## bilayer Nb2CS2
ML-r2SCAN+rVV10 results
remark: this method failed a lab check
work of separation: 0.384 J/m²

## bilayer MoIrSe3
ML-r2SCAN+rVV10 results
remark: this method failed a lab check
work of separation: 0.374 J/m²

## bilayer BiCl3
ML-r2SCAN+rVV10 results
remark: this method failed a lab check
work of separation: 0.192 J/m²

## bilayer CrPSe4
ML-r2SCAN+rVV10 results
remark: this method failed a lab check
work of separation: 0.266 J/m²

## bilayer TaSe3
ML-r2SCAN+rVV10 results
remark: this method failed a lab check
work of separation: 0.381 J/m²

## bilayer CrTe2
ML-r2SCAN+rVV10 results
remark: this method failed a lab check
work of separation: 0.509 J/m²

## bilayer VPS4
ML-r2SCAN+rVV10 results
remark: this method failed a lab check
work of separation: 0.246 J/m²

## bilayer black Bi
ML-r2SCAN+rVV10 results
remark: this method failed a lab check
work of separation: 0.374 J/m²